Approximate values from a learned model for possibly hypothetical materials (not first-principles results):

Calculations on orthorhombic HfH3VH3Hf4H5Se6 (#19) with ML-DFT-HSE06 yield a predicted VBM–CBM gap of 1.01 eV.